Output of a DFT surrogate for possibly hypothetical materials (not first-principles results)

We ran ML-DFT (r2SCAN) on the MgPt₇Ge₂(103) surface (No. 139) and found that its E_vac − EF is 4.9 eV.
When the CaZrFePd(001) surface (No. 123) is calculated with ML-r2SCAN+rVV10, the E_vac − EF is 2.5 eV.